Estimated by a model fitted to DFT

Q: What does ML-estimated HSE06 give for the hydrogen–nitrogen complex (H(C)–N(C)) in 4H-carborundum?
A: The binding energy (energy cost of separating the pair) for neutral pair from neutral constituents is 2.7 eV.

Task: estimate the surrogate HSE06 result for the germanium–tantalum complex (Ge(Si)–Ta(Si)) in β-trisilicon tetranitride.
Answer: binding energy (energy cost of separating the pair) for Fermi energy at mid-gap 0 eV

Task: estimate the estimated HSE06 result for C on O's site next to Cd on Hf's site in monoclinic HfO2 in P21/c.
Answer: binding energy (energy cost of separating the pair) for (C(O)–Cd(Hf))⁺ formed from C(O)³⁺ + Cd(Hf)²⁻ 2.53 eV

Q: What does ML-r2SCAN give for interstitial iron (Feᵢ) diffusion in ordered ferroelectric Hf₀.₅Zr₀.₅O₂ (neutral)?
A: The migration barrier is 1.49 eV.

Task: estimate the ML-HSE06 result for the indium–lithium complex (In(Mo)–Liᵢ) in 2H-molybdenum(IV) sulfide in P6₃/mmc.
Answer: binding energy (energy cost of separating the pair) for (In(Mo)–Liᵢ)⁰ formed from In(Mo)⁻ + Liᵢ⁺ 0.47 eV

Task: estimate the ML-predicted HSE06 result for the silicon–hydrogen complex (Si(O)–Hᵢ) in beta-gallia (remark: shallow levels aren't counted).
Answer: transition level (5+/3+) above Ev 1.71 eV

Q: What does ML-estimated r2SCAN give for interstitial hafnium (Hfᵢ) diffusion in ordered zincblende In₀.₅Ga₀.₅As (+4 charge state)?
A: The migration barrier is 1.72 eV.

Q: What does estimated HSE06 give for the carbon–iron complex (C(O)–Fe(Mg)) in rocksalt magnesium monoxide?
A: The binding energy (energy cost of separating the pair) for (C(O)–Fe(Mg))²⁺ formed from C(O)⁺ + Fe(Mg)⁺ is 1.15 eV.